Learned estimates of DFT results for real and hypothetical materials (not calculations)

[ML-r2SCAN+rVV10] amorphous Ni73Al27 oxide (remark: a learned potential made the glass): Young's modulus (Y) = 118 GPa
[ML-r2SCAN+rVV10] amorphous Hf67Zr23Y10 oxynitride with 5% N (remark: a learned potential made the glass): Young's modulus (Y) = 146 GPa
[ML-r2SCAN+rVV10] amorphous B₃₄.₅Na₉.₂O₅₆.₃ (remark: a learned potential made the glass): Young's modulus (Y) = 38.8 GPa
[ML-r2SCAN+rVV10] amorphous La₂₉.₉Hf₇Al₇O₂₉.₁N₂₆.₉ (remark: a learned potential made the glass): Young's modulus (Y) = 85 GPa
[ML-r2SCAN+rVV10] amorphous Al₁₄.₁Hf₉.₄Sc₇.₆Ta₅.₁O₆₃.₉ (remark: a learned potential made the glass): Young's modulus (Y) = 139 GPa
[ML-r2SCAN+rVV10] amorphous Sn₁₉.₂In₉.₄Si₆.₃O₆₅.₁ (remark: a learned potential made the glass): Young's modulus (Y) = 109 GPa
[ML-r2SCAN+rVV10] amorphous In45Te38Na17 oxide (remark: a learned potential made the glass): Young's modulus (Y) = 60 GPa
[ML-r2SCAN+rVV10] amorphous Si₂₅.₇Mg₁₁.₅O₆₂.₈ (remark: a learned potential made the glass): Young's modulus (Y) = 79 GPa
[ML-r2SCAN+rVV10] amorphous HfGeTeS (atomic ratio Hf:Ge:Te:S = 15:24:22:39) (remark: a learned potential made the glass): Young's modulus (Y) = 29.8 GPa
[ML-r2SCAN+rVV10] amorphous Si14Nb69S17 (remark: a learned potential made the glass): Young's modulus (Y) = 157 GPa
[ML-r2SCAN+rVV10] amorphous Mg₂₅.₂Al₁₉.₈O₅₅ (remark: a learned potential made the glass): Young's modulus (Y) = 132 GPa
[ML-r2SCAN] amorphous FeTaB (atomic ratio Fe:Ta:B = 53:23:24) (remark: a learned potential made the glass; the modulus is about 15% above a fully relaxed glass's): Young's modulus (Y) = 189 GPa
[ML-r2SCAN+rVV10] amorphous Ge20In15Se65 (remark: a learned potential made the glass): Young's modulus (Y) = 21.5 GPa
[ML-r2SCAN+rVV10] amorphous Si₃₅.₅Ba₂.₈Al₂O₂₅N₃₄.₆ (remark: a learned potential made the glass): Young's modulus (Y) = 152 GPa
[ML-r2SCAN+rVV10] amorphous Hf₂₄.₇Zr₇.₃Ti₁.₃O₆₆.₇ (remark: a learned potential made the glass): Young's modulus (Y) = 147 GPa
[ML-r2SCAN+rVV10] amorphous B₂₄.₉Li₁₉.₆Al₃.₃O₅₂.₂ (remark: a learned potential made the glass): Young's modulus (Y) = 57 GPa
[ML-r2SCAN+rVV10] amorphous GeAsTe (atomic ratio Ge:As:Te = 27:19:54) (remark: a learned potential made the glass): Young's modulus (Y) = 22.3 GPa
[ML-r2SCAN] amorphous NiHfCa (atomic ratio Ni:Hf:Ca = 84:11:5) (remark: a learned potential made the glass; the modulus is about 15% above a fully relaxed glass's): Young's modulus (Y) = 112 GPa
[ML-r2SCAN+rVV10] amorphous Si₁₂.₇Zn₁₀.₇In₉.₁Ga₇.₁O₆₀.₄ (remark: a learned potential made the glass): Young's modulus (Y) = 88 GPa
[ML-r2SCAN+rVV10] amorphous SiCOH (atomic ratio Si:C:O:H = 11:65:9:15, 3.455 g/cc) (remark: a learned potential made the glass): Young's modulus (Y) = 532 GPa
[ML-r2SCAN+rVV10] amorphous In₂₃.₆Ga₈.₁Sn₆.₉O₆₁.₄ (remark: a learned potential made the glass): Young's modulus (Y) = 114 GPa
[ML-r2SCAN+rVV10] amorphous SiNOH (atomic ratio Si:N:O:H = 44:14:32:10, 2.764 g/cc) (remark: a learned potential made the glass): Young's modulus (Y) = 161 GPa
[ML-r2SCAN+rVV10] amorphous MgGeAs (atomic ratio Mg:Ge:As = 73:5:22) (remark: a learned potential made the glass): Young's modulus (Y) = 50.6 GPa
[ML-r2SCAN+rVV10] amorphous Zn₃₀.₉B₁₅.₂O₅₃.₈ (remark: a learned potential made the glass): Young's modulus (Y) = 78 GPa
[ML-r2SCAN+rVV10] amorphous La₂₂.₅Mg₁₁.₅Hf₄.₅Zr₂.₅O₅₉.₁ (remark: a learned potential made the glass): Young's modulus (Y) = 96 GPa
[ML-r2SCAN] amorphous LaZrSi (atomic ratio La:Zr:Si = 53:44:3) (remark: a learned potential made the glass; the modulus is about 15% above a fully relaxed glass's): Young's modulus (Y) = 35.5 GPa
[ML-r2SCAN+rVV10] amorphous Zn₃₈.₉Si₇.₄O₅₃.₇ (remark: a learned potential made the glass): Young's modulus (Y) = 85 GPa
[ML-r2SCAN+rVV10] amorphous La₁₈Al₁₄.₆Sr₉.₂O₅₈.₂ (remark: a learned potential made the glass): Young's modulus (Y) = 78 GPa
[ML-r2SCAN] amorphous ZrMgScN (atomic ratio Zr:Mg:Sc:N = 38:24:22:16) (remark: a learned potential made the glass; the modulus is about 15% above a fully relaxed glass's): Young's modulus (Y) = 78 GPa
[ML-r2SCAN+rVV10] amorphous SiNTeH (atomic ratio Si:N:Te:H = 18:33:41:8, 2.268 g/cc) (remark: a learned potential made the glass): Young's modulus (Y) = 39.8 GPa
[ML-r2SCAN+rVV10] amorphous Zr₁₈.₉La₈.₄Nb₆.₄O₆₆.₃ (remark: a learned potential made the glass): Young's modulus (Y) = 110 GPa
[ML-r2SCAN+rVV10] amorphous SiB₃.₃₄₈ (1.886 g/cc) (remark: a learned potential made the glass): Young's modulus (Y) = 138 GPa